# Output of a DFT surrogate (not first-principles results)

Pm-3m NiAl(111) on I-42d ZnSnAs2(101) by ML-r2SCAN+rVV10 with HSE06 band edges (remark: this method failed a lab check) => n-type Schottky barrier height 0.28 eV
cubic ScS(100)/hexagonal Sc₂O₂S(0001) interface by ML-r2SCAN+rVV10 with HSE06 band edges (remark: this method failed a lab check) => n-type Schottky barrier height 0.32 eV
tetragonal Y₂BiO₂(101)/hexagonal InGaO₃(0001) interface by ML-r2SCAN+rVV10 with HSE06 band edges (remark: this method failed a lab check) => n-type Schottky barrier height -0.39 eV
cubic LaSn₃(110)/cubic Rb₂O(110) interface, fit 3 by ML-r2SCAN+rVV10 with HSE06 band edges (remark: this method failed a lab check) => n-type Schottky barrier height 0.56 eV
orthorhombic Cu₂SnTe₃(010)/orthorhombic SrH₂(001) interface by ML-r2SCAN+rVV10 with HSE06 band edges (remark: this method failed a lab check) => n-type Schottky barrier height 2.11 eV
hexagonal Ti₅Si₃(101̄0)/trigonal CaZn₂P₂(0001) interface by ML-r2SCAN+rVV10 with HSE06 band edges (remark: this method failed a lab check) => n-type Schottky barrier height 0.61 eV
orthorhombic Hf₃AlN(021)/rhombohedral InF₃(011̄2) interface by ML-r2SCAN+rVV10 with HSE06 band edges (remark: this method failed a lab check) => n-type Schottky barrier height 0.00 eV
rhombohedral Ti₂O₃(0001)/orthorhombic Ag₂SeO₄(011) interface by ML-r2SCAN+rVV10 with HSE06 band edges (remark: this method failed a lab check) => n-type Schottky barrier height 0.01 eV
Fm-3m Rh(100) on P63/mmc CaIn2P2(0001) by ML-r2SCAN+rVV10 with HSE06 band edges (remark: this method failed a lab check) => n-type Schottky barrier height 1.20 eV
hexagonal PtSb(101̄1)/cubic Ag₂MoO₄(111) interface by ML-r2SCAN+rVV10 with HSE06 band edges (remark: this method failed a lab check) => n-type Schottky barrier height 1.90 eV
Pm-3n Nb3Ge(100) on Fdd2 Sr3As4(010) by ML-r2SCAN+rVV10 with HSE06 band edges (remark: this method failed a lab check) => n-type Schottky barrier height 0.42 eV
cubic YPd₃(110)/cubic La₂O₃(110) interface by ML-r2SCAN+rVV10 with HSE06 band edges (remark: this method failed a lab check) => n-type Schottky barrier height 1.21 eV
tetragonal VNi₃(101)/cubic BaSnO₃(100) interface by ML-r2SCAN+rVV10 with HSE06 band edges (remark: this method failed a lab check) => n-type Schottky barrier height -0.62 eV
P63/mmc WB2(0001) on Cmcm InPO4(011) by ML-r2SCAN+rVV10 with HSE06 band edges (remark: this method failed a lab check) => n-type Schottky barrier height 1.31 eV
Fm-3m Pt(110) on I-42d CuAlSe2(101) by ML-r2SCAN+rVV10 with HSE06 band edges (remark: this method failed a lab check) => n-type Schottky barrier height 1.47 eV
cubic Rh₂P(110)/cubic ScPtSb(110) interface by ML-r2SCAN+rVV10 with HSE06 band edges (remark: this method failed a lab check) => n-type Schottky barrier height 0.86 eV
monoclinic Ni₅Ge₃(100)/hexagonal ZnS(0001)A [4H polytype] interface by ML-r2SCAN+rVV10 with HSE06 band edges (remark: this method failed a lab check) => n-type Schottky barrier height 1.82 eV
cubic Au(111)/tetragonal Ba₃SiO₅(001) interface by ML-r2SCAN+rVV10 with HSE06 band edges (remark: this method failed a lab check) => n-type Schottky barrier height 3.99 eV
hexagonal Ti₃SiC₂(0001)/trigonal Nd₂O₂S(0001) interface by ML-r2SCAN+rVV10 with HSE06 band edges (remark: this method failed a lab check; 4f levels left out) => n-type Schottky barrier height 0.47 eV
hexagonal Hf(101̄1)/hexagonal AlN(101̄0) interface by ML-r2SCAN+rVV10 with HSE06 band edges (remark: this method failed a lab check) => n-type Schottky barrier height 2.39 eV
rhombohedral Bi(0001)/cubic NaF(100) interface by ML-r2SCAN+rVV10 with HSE06 band edges (remark: this method failed a lab check) => n-type Schottky barrier height 4.26 eV
hexagonal CrSb(101̄0)/tetragonal SrCu₂O₂(100) interface by ML-r2SCAN+rVV10 with HSE06 band edges (remark: this method failed a lab check) => n-type Schottky barrier height 1.83 eV
P63/mmc Ti(10-10) on Pnma Sr2Si(100) by ML-r2SCAN+rVV10 with HSE06 band edges (remark: this method failed a lab check) => n-type Schottky barrier height 0.05 eV
orthorhombic TaB(010)/tetragonal YVO₄(110) interface by ML-r2SCAN+rVV10 with HSE06 band edges (remark: this method failed a lab check) => n-type Schottky barrier height 0.43 eV